{"formula": "FeMn2O8(NO2)", "sg": "C2/m, No. 12", "xc": "ML-r²SCAN+U+rVV10 shifted to the HSE06 gap", "refractive index at long wavelengths": 2.1}
{"formula": "CeTl4FeBr10", "sg": "P21/c", "xc": "ML-r²SCAN+U+rVV10 shifted to the HSE06 gap", "refractive index at long wavelengths": 2.2}
{"formula": "Mn2InAgSb3Te11", "sg": "Pbca", "xc": "ML-r²SCAN+rVV10 shifted to the HSE06 gap", "refractive index at long wavelengths": 4.1}
{"formula": "AgVF6", "sg": "R-3m, No. 166", "xc": "ML-r²SCAN shifted to the HSE06 gap", "refractive index at long wavelengths": 1.9}
{"formula": "magnesium tetrafluoroborate", "sg": "I4/m, No. 87", "xc": "ML-r²SCAN shifted to the HSE06 gap", "refractive index at long wavelengths": 1.37}
{"formula": "Li16Nb2ON8", "sg": "R-3, No. 148", "xc": "ML-r²SCAN shifted to the HSE06 gap", "refractive index at long wavelengths": 2.1}
{"formula": "CaNaIrF6", "sg": "P-31c, No. 163", "xc": "ML-r²SCAN shifted to the HSE06 gap", "refractive index at long wavelengths": 1.52}
{"formula": "Fr2KYBr6", "sg": "P2_1/c, No. 14", "xc": "ML-r²SCAN+rVV10 shifted to the HSE06 gap", "refractive index at long wavelengths": 1.7}